Estimates, from a fitted model

# ML-estimated elastic modulus [GPa]; ML-estimated atomic volume Ω [Å³]; ML-estimated formation enthalpy [eV atom⁻¹]
Mg2.99Er0.01Sb2 = 40 26.3 -0.49
IrB2 = 290 9.13 -0.17
NdNi4Sb12 = 120 22.8 -0.32
AlTi3PC [No. 194] = 270 13.73 -0.98
Pd8Fe3Ta3Ca = 190 15.34 -0.34
Fe3MnZrC3 = 270 10.32 -0.25
Yb0.83Sc1.17Si2O7 = 200 11.96 -3.52
NbYb3Se7 = 70 23.5 -1.55
Hf3GeC2 = 300 14.50 -1.00
Sc2SrSm2O7 = 200 13.47 -3.79
Ti0.5W0.5C = 519 10.15 -0.61
SiC1.017B0.012Pt0.003 = 420 10.36 -0.33
La0.98Ca0.02CrTe3 = 71 27.7 -1.07
Cu0.94Pd0.06 = 130 11.94 -0.03
Hf2Sm2S7 = 100 21.6 -2.08
TiZnSb2Pd2 = 100 19.41 -0.60
Zn3Bi2 = 40 25.7 -0.02
Li2GeCu = 90 13.29 -0.30
Al0.8Rh6.0672Cu0.2528W0.88 = 340 13.79 -0.35
Ti4NbCa4N = 60 24.0 -0.31
NdZr2 = 63 26.6 -0.06
Ti0.72V0.28C = 480 10.02 -0.86
AsPt = 100 17.02 -0.43
Pt9Sn4 = 150 17.04 -0.45